Machine-learning estimates, not calculations

Formula, Method, Remark, Work of separation W_sep [J/m2]
KNdTe2(0001) with a Cu3Al(100) overlayer, ML-predicted r²SCAN+rVV10, this method failed a lab check: work of separation, 0.37
IrF3(10-11) with a V5Si3(100) overlayer, ML-predicted r²SCAN+rVV10, this method failed a lab check: work of separation, 4.52